ML-r²SCAN+rVV10 gives glassy Si-K-Y-O (cation ratio Si:K:Y = 52:31:17) (remark: a learned potential made the glass) a density of 2.9 g/cm3.

ML-r²SCAN+rVV10 gives glassy Si-Y-B-O (cation ratio Si:Y:B = 72:19:9) (remark: a learned potential made the glass) a density of 2.8 g/cm3.

ML-r²SCAN predicts that amorphous calcium-zirconium-tantalum (67 at.% Ca, 22 at.% Zr and 11 at.% Ta) (remark: a learned potential made the glass) has a density of 2.9 g/cm3.

ML-r²SCAN predicts that amorphous calcium-magnesium-lanthanum (67 at.% Ca, 22 at.% Mg and 11 at.% La) (remark: a learned potential made the glass) has a density of 2.1 g/cm3.